Predictions of a model fitted to DFT for possibly hypothetical materials.

ML-HSE06+SOC gives Al0.8125Ga0.1875As0.875P0.125/GaAs on In0.25Ga0.75As(001) (remark: this method failed a lab check) a valence band offset E_v(first layer) − E_v(second layer) of -0.51 eV.
ML-HSE06+SOC gives the Zn₀.₅Cd₀.₅Se₀.₅Te₀.₅–ZnTe heterointerface, strained to ZnTe (001) (remark: this method failed a lab check) a valence band offset E_v(first layer) − E_v(second layer) of -0.32 eV.
ML-HSE06+SOC predicts that the In₀.₃₇₅Ga₀.₆₂₅As₀.₁₈₇₅P₀.₈₁₂₅–In₀.₃₁₂₅Al₀.₆₈₇₅As₀.₆₂₅P₀.₃₇₅ heterointerface, strained to GaAs (001) (remark: this method failed a lab check) has a valence band offset E_v(first layer) − E_v(second layer) of 0.10 eV.
ML-HSE06+SOC predicts that InP/Hg0.6875Mg0.3125S on GaSb(001) (remark: this method failed a lab check) has a valence band offset E_v(first layer) − E_v(second layer) of 0.45 eV.
ML-HSE06+SOC predicts that the GaAsSb (Sb content 87.5%)–In₀.₁₂₅Al₀.₈₇₅As₀.₉₃₇₅Sb₀.₀₆₂₅ heterointerface, strained to GaAs₀.₅₆₂₅Sb₀.₄₃₇₅ (001) (remark: this method failed a lab check) has a valence band offset E_v(first layer) − E_v(second layer) of 1.13 eV.
ML-HSE06+SOC predicts that In0.6875Al0.0625Ga0.25As/In0.5625Ga0.4375As0.8125P0.1875 on InP(001) (remark: this method failed a lab check) has a valence band offset E_v(first layer) − E_v(second layer) of 0.07 eV.
ML-HSE06+SOC predicts that InP/In0.375Al0.5625Ga0.0625As on InP(110) (remark: this method failed a lab check) has a valence band offset E_v(first layer) − E_v(second layer) of -0.20 eV.
ML-HSE06+SOC gives the GaAs–GaAs₀.₂₅P₀.₆₈₇₅Sb₀.₀₆₂₅ heterointerface, strained to Ge (110) (remark: this method failed a lab check) a valence band offset E_v(first layer) − E_v(second layer) of 0.10 eV.
ML-HSE06+SOC predicts that the AlGaAs (Al content 43.75%)–SiSn (Sn content 6.25%) heterointerface, strained to Ge (110) (remark: this method failed a lab check) has a valence band offset E_v(first layer) − E_v(second layer) of -0.29 eV.
ML-HSE06+SOC predicts that In0.75Al0.25As0.75Sb0.25/GaAs on InP(001) (remark: this method failed a lab check) has a valence band offset E_v(first layer) − E_v(second layer) of 0.13 eV.
ML-HSE06+SOC gives the Al₀.₃₇₅Ga₀.₆₂₅As₀.₆₂₅P₀.₃₇₅–AlGaAs (Al content 12.5%) heterointerface, strained to Ge (110) (remark: this method failed a lab check) a valence band offset E_v(first layer) − E_v(second layer) of -0.27 eV.
ML-HSE06+SOC gives the SiGe (Ge content 84.375%)–SiGe (Ge content 3.125%) heterointerface, strained to Si₀.₂₅Ge₀.₇₅ (110) (remark: this method failed a lab check) a valence band offset E_v(first layer) − E_v(second layer) of 0.51 eV.
ML-HSE06+SOC predicts that the In₀.₃₁₂₅Al₀.₆₈₇₅As₀.₁₈₇₅P₀.₈₁₂₅–AlGaP (Al content 37.5%) heterointerface, strained to Ge (001) (remark: this method failed a lab check) has a valence band offset E_v(first layer) − E_v(second layer) of -0.21 eV.
ML-HSE06+SOC gives Ge0.875Sn0.125/AlP on GaAs(001) (remark: this method failed a lab check) a valence band offset E_v(first layer) − E_v(second layer) of 1.76 eV.
ML-HSE06+SOC predicts that the InGaAs (In content 31.25%)–AlAsSb (Sb content 43.75%) heterointerface, strained to In₀.₂₅Ga₀.₇₅As (001) (remark: this method failed a lab check) has a valence band offset E_v(first layer) − E_v(second layer) of -0.02 eV.
ML-HSE06+SOC predicts that In0.0625Ga0.9375As0.75P0.25/In0.3125Ga0.6875As0.9375P0.0625 on GaAs(001) (remark: this method failed a lab check) has a valence band offset E_v(first layer) − E_v(second layer) of -0.18 eV.